Surrogate-model predictions

ML-estimated r2SCAN+rVV10 run on film of NaTl-type LiGa(100) on MAX-phase V2GaC(0001) finished: work of separation per unit area = 2.89 J/m2
ML-estimated r2SCAN+rVV10 run on film of fcc Cu(100) on orthorhombic Gd3NbO7(010) (remark: this method failed a lab check: work of separation) finished: work of separation per unit area = 0.89 J/m2
ML-estimated r2SCAN+rVV10 run on film of orthorhombic KAs(001) on zinc-blende AlSb(110) finished: work of separation per unit area = 0.44 J/m2
ML-estimated r2SCAN+rVV10 run on film of rhombohedral Ti8C5(0001) on hexagonal Pt2B(0001) finished: work of separation per unit area = 6.25 J/m2
ML-estimated r2SCAN+rVV10 run on film of cubic ZrO2(110) on tetragonal HfO2(100) finished: work of separation per unit area = 3.49 J/m2
ML-estimated r2SCAN+rVV10 run on P-3m1 Co2AlSi2(11-20) on P6/mmm LaZn5(11-21) finished: work of separation per unit area = 2.56 J/m2
ML-estimated r2SCAN+rVV10 run on film of tetragonal InBi(001) on cubic YH2(110) finished: work of separation per unit area = 1.2 J/m2
ML-estimated r2SCAN+rVV10 run on film of tetragonal CuAl2(101) on tetragonal PdHg(101) finished: work of separation per unit area = 2.47 J/m2
ML-estimated r2SCAN+rVV10 run on film of hexagonal WC(11-20) on orthorhombic ZnSb(010) (remark: this method failed a lab check: work of separation) finished: work of separation per unit area = 2.05 J/m2
ML-estimated r2SCAN+rVV10 run on film of bcc Mo(100) on rhombohedral GaF3(01-12) (remark: this method failed a lab check: work of separation) finished: work of separation per unit area = 1.61 J/m2
ML-estimated r2SCAN+rVV10 run on film of L21 Co2FeAl(110) on cubic La2O3(110) (remark: this method failed a lab check: work of separation) finished: work of separation per unit area = 1.12 J/m2
ML-estimated r2SCAN+rVV10 run on P-31m Ta2N(10-10) on Fm-3m Pt(110) finished: work of separation per unit area = 4.92 J/m2
ML-estimated r2SCAN+rVV10 run on film of Cu3Au-type PaIr3(110) on rhombohedral KSmS2(10-14) (remark: this method failed a lab check: work of separation) finished: work of separation per unit area = 1.83 J/m2
ML-estimated r2SCAN+rVV10 run on film of hexagonal Re(0001) on cubic PbTe(100) (remark: this method failed a lab check: work of separation) finished: work of separation per unit area = 1.81 J/m2
ML-estimated r2SCAN+rVV10 run on film of fcc Pd(100) on orthorhombic Fe3Al2Si4(001) finished: work of separation per unit area = 4.84 J/m2
ML-estimated r2SCAN+rVV10 run on film of MAX-phase Ti2AlN(0001) on tetragonal FeGa3(111) (remark: this method failed a lab check: work of separation) finished: work of separation per unit area = 3.81 J/m2